Output of a DFT surrogate for possibly hypothetical materials:

When a-B$_{17}$Co$_{65}$Zr$_{18}$ is calculated with ML-r2SCAN meta-GGA (remark: a learned potential made the glass; the modulus is about 15% above a fully relaxed glass's), the modulus of elasticity is 152 GPa.